Neural-network predictions:

ML-r2SCAN predicts that Al8Ba14Nb7O48SbZn2 in #15 has an ε_∞ (r2SCAN) of 4.3.

ML-r2SCAN predicts that NaO4PdV in #91 has an ε_∞ (r2SCAN) of 5.7.

ML-HSE06 predicts that F8Mn4O in #18 has an optical permittivity ε_opt of 2.9.

ML-HSE06, on the structure from r2SCAN gives C2CsLaO6 in #15 an optical permittivity ε_opt of 2.7.